Estimates for ideal, clean interfaces

- P63/mmc YCuO2(11-22) on Fm-3m CaSe(100): ML-r2SCAN+rVV10 work of separation 0.9 J/m²
- I4₁/amd MoB(001) on Pm-3m FeRh(100): ML-r2SCAN+rVV10 work of separation 5.2 J/m²